MgIr2/O-terminated diamond(110) by ML-DFT-r2SCAN → areal energy density of the interface 1.05 J m⁻²
V2C on GaN(0001) by ML-DFT-r2SCAN → areal energy density of the interface 1.11 J m⁻²
GdSi/ZnO(0001) by ML-DFT-r2SCAN → areal energy density of the interface -4.18 J m⁻²
ZrOs2/diamond(100) by ML-DFT-r2SCAN → areal energy density of the interface 3.69 J m⁻²
ScGa2/α-Ga2O3(0001) by ML-DFT-r2SCAN → areal energy density of the interface -1.66 J m⁻²
VSb2/4H-SiC(000-1) by ML-DFT-r2SCAN → areal energy density of the interface 1.60 J m⁻²
TiOs/GaN(10-10) by ML-DFT-r2SCAN → areal energy density of the interface 1.56 J m⁻²
ScB12 on β-Ga2O3(100) by ML-DFT-r2SCAN → areal energy density of the interface -0.79 J m⁻²
Ru2B3/GaP(100) by ML-DFT-r2SCAN → areal energy density of the interface 1.28 J m⁻²
ErGa2/GaAs(100) by ML-DFT-r2SCAN → areal energy density of the interface 0.23 J m⁻²
LaPd5/GaAs(110) by ML-DFT-r2SCAN → areal energy density of the interface -0.06 J m⁻²
TiZn3/InAlAs2(110) by ML-DFT-r2SCAN → areal energy density of the interface 0.64 J m⁻²
LaSi/In2AsP(110) by ML-DFT-r2SCAN → areal energy density of the interface -0.78 J m⁻²
PtGe2/ZnTe(001) by ML-DFT-r2SCAN → areal energy density of the interface 0.79 J m⁻²
RhTe on AlN(0001) by ML-DFT-r2SCAN → areal energy density of the interface 2.00 J m⁻²
Pd5In3/GaP(110) by ML-DFT-r2SCAN → areal energy density of the interface 0.86 J m⁻²